Calculated results with some random noise added

## wurtzite GaN, magnesium substitutional on gallium adjacent to a zinc substitutional on gallium
approximate HSE06 hybrid DFT results
acceptor ionization energy (0/-): 0.52 eV

## polar orthorhombic HfO₂ (space group No. 29), nitrogen substitutional on oxygen adjacent to a titanium substitutional on hafnium
approximate HSE06 hybrid DFT results
binding energy of the complex (positive means attraction) for N(O)⁺ + Ti(Hf)⁰ → (N(O)-Ti(Hf))⁺: 1.15 eV

## wurtzite AlN (space group No. 186), yttrium substitutional on aluminum adjacent to an interstitial hydrogen atom
approximate HSE06 hybrid DFT results
binding energy of the complex (positive means attraction) for Y(Al)⁰ + Hᵢ⁺ → (Y(Al)-Hᵢ)⁺: 0.44 eV

## diamond cubic Si, gold at a substitutional site adjacent to bismuth at a substitutional site
approximate HSE06 hybrid DFT results
binding energy of the complex (positive means attraction) for Au(Si)⁰ + Bi(Si)⁺ → (Au(Si)-Bi(Si))⁺: 0.2 eV

## SiC (space group P63mc), Al migration by the vacancy mechanism, 4H, on Si's site, paired with a vacancy of Si, charge -1, unpaired electrons: 2
approximate HSE06 hybrid DFT results
(0 0 1) in-plane migration barrier: 4.78 eV

## hcp Co (space group No. 194), oxygen hopping between interstitial positions
approximate r2SCAN meta-GGA results
(0 0 1) in-plane migration barrier: 1.11 eV

## BN (space group F-43m), Au migration by the interstitial mechanism, zinc-blende, charge -1
approximate r2SCAN meta-GGA results
migration energy (E_m) for three-dimensional transport: 5.37 eV

## bixbyite Sc₂O₃ (space group No. 206), germanium hopping between interstitial positions, charge state 0
approximate HSE06 hybrid DFT results
migration energy (E_m) for three-dimensional transport: 0.66 eV

## wurtzite ZnO (space group P63mc), N on O's site next to a vacancy of Zn
approximate HSE06 hybrid DFT results
remark: N_O–v_Zn(+3) can rearrange into a lower defect; N_O–v_Zn can rearrange into a lower defect
charge-state transition level (3+/+) referenced to the VBM: 1.33 eV

## monoclinic ZnGaInO₄ (space group No. 10), nitrogen substitutional on oxygen adjacent to an interstitial fluorine atom, ordered arrangement of the alloy atoms
approximate HSE06 hybrid DFT results
remark: N_O–F_i can rearrange into a lower defect; F_i can rearrange into a lower defect
binding energy of the complex (positive means attraction) for N(O)⁻ + Fᵢ⁻ → (N(O)-Fᵢ)²⁻: -0.13 eV

## alpha-quartz SiO2 (space group P3221), B on Si's site next to interstitial Cu
approximate HSE06 hybrid DFT results
charge-state transition level (+/0) referenced to the VBM: 2.05 eV

## monoclinic ZrO₂, niobium substitutional on zirconium adjacent to a native oxygen interstitial
approximate HSE06 hybrid DFT results
charge-state transition level (-/2-) referenced to the VBM: 4.76 eV

## C-type Y₂O₃, nitrogen substitutional on oxygen adjacent to an interstitial hydrogen atom
approximate HSE06 hybrid DFT results
binding energy of the complex (positive means attraction) for N(O)³⁺ + Hᵢ⁺ → (N(O)-Hᵢ)⁴⁺: -0.98 eV

## HfSiO4 (space group I41/amd), Ti on Hf's site next to Y on Hf's site
approximate HSE06 hybrid DFT results
binding energy of the complex (positive means attraction) for Ti(Hf)⁰ + Y(Hf)⁻ → (Ti(Hf)-Y(Hf))⁻: -0.15 eV

## zircon (ZrSiO₄), aluminum substitutional on silicon adjacent to an oxygen vacancy
approximate HSE06 hybrid DFT results
binding energy of the complex (positive means attraction) for Al(Si)⁻ + V(O)⁺ → (Al(Si)-V(O))⁰: 0.73 eV

## La2O3 (space group P-3m1), Ti migration by the vacancy mechanism, hexagonal, on La's site, paired with a vacancy of La, charge -2
approximate HSE06 hybrid DFT results
(0 0 1) in-plane migration barrier: 1.53 eV

## corundum Al₂O₃ (space group No. 167), silicon hopping between interstitial positions, charge state 0
approximate HSE06 hybrid DFT results
(0 0 1) in-plane migration barrier: 2.59 eV

## 2H-MoS2 (space group P63/mmc), vacancy of S next to interstitial H
approximate HSE06 hybrid DFT results
acceptor ionization energy (0/-): 0.81 eV

## zinc-blende GaSb (space group No. 216), tungsten hopping between interstitial positions, charge state 0
approximate r2SCAN meta-GGA results
remark: At the highest saddle the closed shell isn't the lowest electronic state; If the spin changes on the way, to 2 unpaired electrons, the barrier in r2SCAN in the smaller cell could be as low as 1.24 eV; In r2SCAN, in the smaller cell, this record's own spin lies at only 1.50 eV at the highest saddle of the path with 2 unpaired electrons; If the spin changes on the way, to 4 unpaired electrons, the barrier in HSE06 could be as low as 1.10 eV
migration energy (E_m) for three-dimensional transport: 1.74 eV

## rock-salt MgO (space group No. 225), cobalt hopping between interstitial positions, charge state 0, unpaired electrons: 1
approximate r2SCAN meta-GGA results
migration energy (E_m) for three-dimensional transport: 0.25 eV

## zinc-blende GaAs (space group F-43m), Mg on Ga's site next to a vacancy of As
approximate HSE06 hybrid DFT results
remark: v_As can rearrange into a lower defect
binding energy of the complex (positive means attraction) for Mg(Ga)⁻ + V(As)⁰ → (Mg(Ga)-V(As))⁻: 1.16 eV

## monoclinic ordered Hf₀.₅Zr₀.₅O₂ (space group No. 7), fluorine substitutional on oxygen adjacent to an interstitial hydrogen atom, ordered arrangement of the alloy atoms
approximate HSE06 hybrid DFT results
charge-state transition level (0/2-) referenced to the VBM: 4.72 eV

## monoclinic Ga₂O₃, carbon substitutional on oxygen adjacent to a zinc substitutional on gallium
approximate HSE06 hybrid DFT results
binding energy of the complex (positive means attraction) for C(O)⁴⁺ + Zn(Ga)⁻ → (C(O)-Zn(Ga))³⁺: 2.26 eV